crystal; space group; theory; cohesive energy per atom [eV/atom]
YScO2Se; P4mm; ML-r²SCAN; 6.5
Ti12Ga2Ni3Bi7Pd9; Cm; ML-r²SCAN; 4.4
MgNb2Ru3; P-3m1; ML-r²SCAN; 6.0
Li2HgInS4; P4/mmm; ML-r²SCAN; 3.0
K4RbSnWO3F9; P2_1/m; ML-r²SCAN; 4.5
Pb(IO3)2; Pbcn; ML-r²SCAN+rVV10; 3.3
Pa3B2C3; Cmmm; ML-r²SCAN+rVV10; 7.6
HoTiO3Cl; C2/m; ML-r²SCAN; 6.6